Machine-learning estimates, not calculations

formula	case	method	binding energy (positive if they attract) (As_Ga(+1) + Cr_i(+1) → As_Ga–Cr_i(+2)) [eV]
ZB GaAs	1NN complex of substitutional As on the Ga site with Cr at an interstitial site	surrogate HSE06	0.32